Estimated by a model fitted to DFT

At the ML-estimated r2SCAN+rVV10 level, tetragonal MnGa(001) deposited on tetragonal MgGeAs2(110) (remark: this method failed a lab check: work of separation) shows an interfacial work of separation of 2.28 J/m^2.
According to ML-estimated r2SCAN+rVV10, tetragonal CuAlS2(101) deposited on tetragonal SnO2(100) has an interfacial work of separation of 1.33 J/m^2.
According to ML-estimated r2SCAN+rVV10, tetragonal Pa(110) deposited on tetragonal NiF2(100) (remark: this method failed a lab check: work of separation) has an interfacial work of separation of 1.27 J/m^2.
According to ML-estimated r2SCAN+rVV10, the Ba(110)–N-terminated antiperovskite-type Ti3AlN(111) interface (remark: this method has passed no lab check, and failed one on pairs that react) has an interfacial work of separation of 1.82 J/m^2.